Crystal	Functional	Remark	Mass per unit volume [g/cm^3]
a-Sn-Ge-Hf-O (cation ratio Sn:Ge:Hf = 57:24:19)	ML-r2SCAN+rVV10	a learned potential made the glass	6.6
a-Se-Ag-Si (34 at.% Ag and 17 at.% Si, balance Se)	ML-r2SCAN+rVV10	a learned potential made the glass	5.6
a-Ti-Zr-Se (33 at.% Zr and 30 at.% Se, balance Ti)	ML-r²SCAN	a learned potential made the glass	5.7
amorphous yttrium zirconium oxide (Zr/(Y+Zr) = 0.41)	ML-r2SCAN+rVV10	a learned potential made the glass	5.3
a-SiYON (24.8 at.% Si, 13.9 at.% Y, 42.9 at.% O and 18.4 at.% N)	ML-r2SCAN+rVV10	a learned potential made the glass	3.7
a-Se-Ba-Si (36 at.% Ba and 17 at.% Si, balance Se)	ML-r2SCAN+rVV10	a learned potential made the glass	4.7
amorphous hafnium aluminum magnesium oxide (Hf0.85Al0.1Mg0.05O1.9)	ML-r2SCAN+rVV10	a learned potential made the glass	8.8
amorphous tantalum zirconium hafnium oxide (Zr/(Ta+Zr+Hf) = 0.25, Hf/(Ta+Zr+Hf) = 0.09)	ML-r2SCAN+rVV10	a learned potential made the glass	7.3